ML estimates for real and hypothetical materials

Crystal  Method  Remark  Density ρ [g/cm^3]
amorphous Si₂₅.₃Zr₅.₇Li₄.₆O₆₄.₃  ML-r²SCAN+rVV10  a learned potential made the glass  2.71
amorphous InTeSe (atomic ratio In:Te:Se = 29:23:48)  ML-r²SCAN+rVV10  a learned potential made the glass  5.51